crystal; space group; theory; ε(0)
K2ZnGeO4; Pc; ML-DFT-HSE06; 7.5
orthorhombic Cu1 Gd1 Se3 Sn1; Cmcm; ML-r2SCAN+rVV10 and PBEsol; 47.7
monoclinic Bi6 O12 Te1; C2/m; ML-r2SCAN+U and HSE06; 30.5
trigonal Gd1 O6 Sb1 Ti1; P312; ML-r2SCAN+U and HSE06; 20.0
rhombohedral Pr1 Rb3 S3; R-3; ML-DFT-r2SCAN; 9.3
monoclinic O6 Re1 Sc1 Sr2; P21/c; ML-DFT-r2SCAN; 26.9
NaRa3Ti5Ta3O21; Cmc21; ML-DFT-r2SCAN; 82
monoclinic Mn2 O9 V1; P21; ML-r2SCAN+U and HSE06; 8.3
rhombohedral B2 Na1 O6 Ra1 Y1; R-3; ML-r2SCAN and HSE06; 10.9
Ba2BiGdO6; Fm-3m; ML-r2SCANh; 27.9
monoclinic C5H5CoN2S2; P21/c; ML-r2SCAN and r2SCAN+rVV10; 4.72
hexagonal Ba12 Hg4 Nb8 O9 Se27; P63/m; ML-DFT-r2SCAN; 15.1
monoclinic Ag2 Br2 I1 Rb1; P21/m; ML-r2SCAN and r2SCAN+rVV10; 7.3
rhombohedral C3 Ce1 Cl3 O6; R3m; ML-r2SCAN+U and HSE06; 6.6
monoclinic Mn1 O12 V4; C2; ML-DFT-r2SCAN; 13.0
tetragonal Ag1 Al1 Cd2 Se4; I-42m; ML-DFT-r2SCAN; 9.4
triclinic Au2 O16 Se4 Y1; P-1; ML-r2SCAN and HSE06; 6.9
orthorhombic Ag1 In1 Se2; Pna21; ML-DFT-r2SCAN; 11.1
trigonal F6 In1 K1 Zr1; P-31c; ML-r2SCAN and HSE06; 12.3
rhombohedral Li2 O6 Pa1 Sb1; R-3; ML-r2SCANh; 16.6
orthorhombic ordered Mg0.5Hg0.5S; Pmn21; ML-r2SCANh; 11.0
triclinic Hf1 O8 W2; P-1; ML-r2SCAN and r2SCAN+rVV10; 13.1
Ba2B2SiO7; P21; ML-DFT-r2SCAN; 8.7
triclinic Ba1 Ge1 O6 Ra1 Si1; P1; ML-DFT-r2SCAN; 9.5
monoclinic Cu2 Fe1 Ga3 O10 Zn2; C2/c; ML-DFT-r2SCAN; 12.4
monoclinic Cs1 Rb1 Se1 Sn1 Te2; C2/m; ML-r2SCAN and r2SCAN+rVV10; 7.9
tetragonal Ag1 Fe1 O4 Zn2; I-42m; ML-DFT-r2SCAN; 11.1
rhombohedral As2 O6 Sc1 Sn1; R-3; ML-r2SCAN+U and HSE06; 16.2
monoclinic Cu1 O9 S3; Cc; ML-r2SCAN+U and HSE06; 5.42
CuNiCl4O16; Pna21; ML-r2SCAN+U and HSE06; 5.34
orthorhombic Cl18 Cs6 In2 K1 Mn3; Fmm2; ML-r2SCAN+U+rVV10 and HSE06; 7.7
RbKGeSeS2; C2/m; ML-r2SCAN and r2SCAN+rVV10; 7.1